# Machine-learning estimates

MgPdAg$_{2}$ (space group P4/mmm, No. 123) was studied in ML-DFT-r2SCAN, where its Debye temperature equals 290 K.